Estimated by a model fitted to DFT

HfZrO4 [Pc], single H interstitial and P substituting for O side by side, an ordered alloy by surrogate HSE06 (remark: shallow levels aren't counted) -> charge transition level (+6/+4) below the conduction band minimum 3.63 eV